Surrogate-model predictions for materials that may not exist (not calculations):

tetragonal KNaTi8N8O8 in No. 115
functional: ML-PBEsol
shear modulus: 38.8 GPa

HoWO4Cl in P4/nmm, Ho on W's site
functional: ML-DD-RSH-CAM
remark: further charges may be stable; 4f levels left out
transition level above valence band (+1/0): 2.17 eV

glassy SiAlOxNy (Si:Al = 54:46, O:N = 93:7)
functional: an ML model of a learned potential
density: 2.54 g/cm³

glassy Si0.51La0.34Al0.15O1.755
functional: an ML model of a learned potential
density: 3.88 g/cm³